Surrogate-model predictions

formula, method, remark, result
P63/mmc V2AlC(0001) on Fd-3m MgRh2O4(111), surrogate r2SCAN+rVV10, this method failed a lab check: work of separation, work of separation per unit area 4.05 J/m²
Ti6Ge5(110) [Ibam] on NbN(10-10) [P-6m2], surrogate r2SCAN+rVV10, -, work of separation per unit area 2.66 J/m²
YB2(11-20) [P6/mmm] on V2AlC(0001) [P63/mmc], surrogate r2SCAN+rVV10, -, work of separation per unit area 3.65 J/m²
NdMg2(110) [Fd-3m] on BeS(110) [F-43m], surrogate r2SCAN+rVV10, this method failed a lab check: work of separation, work of separation per unit area 1.09 J/m²
YSi2(11-20) [P6/mmm] on Mn2Au(110) [I4/mmm], surrogate r2SCAN+rVV10, -, work of separation per unit area 2.2 J/m²
I4/mmm La2BiO2(101) on P6222 NbGe2(10-11), surrogate r2SCAN+rVV10, -, work of separation per unit area 1.51 J/m²
YSi2(11-20) [P6/mmm] on VB2(10-11) [P6/mmm], surrogate r2SCAN+rVV10, -, work of separation per unit area 2.15 J/m²
Hf5Si3(0001) [P63/mcm] on ZnSe(111)A [F-43m], surrogate r2SCAN+rVV10, this method failed a lab check: work of separation, work of separation per unit area 2.48 J/m²
PtCoO2(0001) [R-3m] on NiSi(111) [Pnma], surrogate r2SCAN+rVV10, -, work of separation per unit area 5.78 J/m²
I4/mmm Hf3Te2(001) on I4/mmm TiAl3(112), surrogate r2SCAN+rVV10, -, work of separation per unit area 0.84 J/m²
Nb2Se3(10-1) [P21/m] on AlInAs2(112) [P-4m2] [zincblende (110)], surrogate r2SCAN+rVV10, this method failed a lab check: work of separation, work of separation per unit area 0.3 J/m²
LaYO3(001) [Pnma] on AgInS2(101) [I-42d], surrogate r2SCAN+rVV10, -, work of separation per unit area 1.34 J/m²
GeTe(11-20) [R3m] on CrN(100) [Fm-3m], surrogate r2SCAN+rVV10, -, work of separation per unit area 0.88 J/m²
TaO2(110) [P42/mnm] on CaGeN2(110) [I-42d], surrogate r2SCAN+rVV10, this method failed a lab check: work of separation, work of separation per unit area 1.26 J/m²
Re(0001) [P63/mmc] on BiPO4(10-10) [P3121], surrogate r2SCAN+rVV10, this method failed a lab check: work of separation, work of separation per unit area 1.11 J/m²
Ca-terminated CaTiO3(010) covered by Rh(111), surrogate r2SCAN+rVV10, this method failed a lab check: a work of adhesion's change between two substrates, interface separation energy 1.22 J/m²
Bi2Ir2O7(110) [Fd-3m] on GeTe(110) [Fm-3m], surrogate r2SCAN+rVV10, this method failed a lab check: work of separation, work of separation per unit area 1.49 J/m²
NbN(100) [Fm-3m] on Ba3P4(010) [Fdd2], surrogate r2SCAN+rVV10, this method failed a lab check: work of separation, work of separation per unit area 0.85 J/m²
GeS(100) [Pnma] on Sb2Te3(0001) [R-3m], surrogate r2SCAN+rVV10, -, work of separation per unit area 0.32 J/m²
Fdd2 Ag2O3(010) on R-3m MgAl2Se4(0001), surrogate r2SCAN+rVV10, -, work of separation per unit area 0.61 J/m²
ScTe(10-10) [P63/mmc] on Ru(0001) [P63/mmc], surrogate r2SCAN+rVV10, -, work of separation per unit area 1.75 J/m²
Nd(0001) [P63/mmc] on RuAs2(001) [Pnnm], surrogate r2SCAN+rVV10, this method failed a lab check: work of separation, work of separation per unit area 3.27 J/m²
Sn(101) [I41/amd] on Nd2O2S(0001) [P-3m1], surrogate r2SCAN+rVV10, this method failed a lab check: work of separation, work of separation per unit area 0.61 J/m²
Sr-terminated SrVO3(001) covered by AgMg(110), surrogate r2SCAN+rVV10, "this method has passed no lab check, and failed one on pairs that react", interface separation energy 0.98 J/m²
P63/mmc Mg(10-11) on Fm-3m NdSe(100), surrogate r2SCAN+rVV10, -, work of separation per unit area 0.93 J/m²
Pm-3m Ba3SnO(110) on R-3m KLaO2(10-14), surrogate r2SCAN+rVV10, this method failed a lab check: work of separation, work of separation per unit area 0.49 J/m²
Al(001) on InTaO4(010) (wolframite structure), surrogate r2SCAN+rVV10, this method failed a lab check: a work of adhesion's change between two substrates, interface separation energy 1.68 J/m²
MgAg(100) [Pm-3m] on TiSi(210) [Pnma], surrogate r2SCAN+rVV10, -, work of separation per unit area 1.84 J/m²
YGa2(11-20) [P6/mmm] on InAs(111)A [F-43m], surrogate r2SCAN+rVV10, this method failed a lab check: work of separation, work of separation per unit area 1.93 J/m²
CaTi2O4(010) [Cmcm] on NaScO2(10-14) [R-3m], surrogate r2SCAN+rVV10, this method failed a lab check: work of separation, work of separation per unit area 1.4 J/m²
PaN(100) [Fm-3m] on ZrRh3(100) [Pm-3m], surrogate r2SCAN+rVV10, -, work of separation per unit area 4.52 J/m²
Sb(0001) on TaB(111) (CrB structure), surrogate r2SCAN+rVV10, "this method has passed no lab check, and failed one on pairs that react", interface separation energy 1.48 J/m²